Compound & Theory & Remark & Result \\
\hline
junction between ZnS and In$_{x}$Al$_{1-x}$P (x = 0.0625) (substrate: Al$_{0.3125}$Ga$_{0.6875}$P(001)) & ML-HSE06 + spin-orbit coupling & this method failed a lab check & conduction-band offset (In$_{0.0625}$Al$_{0.9375}$P minus ZnS) -0.42 eV \\
In0.5Ga0.5P/GaAs0.25P0.6875Sb0.0625 on GaAs(001) & ML-HSE06 + spin-orbit coupling & this method failed a lab check & conduction-band offset (GaAs$_{0.25}$P$_{0.6875}$Sb$_{0.0625}$ minus In$_{0.5}$Ga$_{0.5}$P) 0.03 eV \\